ML estimates for known or invented materials:

According to an ML model of a learned potential, amorphous As<sub>23</sub>Sb<sub>3</sub>Se<sub>74</sub> has a density of 4.3 g/cm³.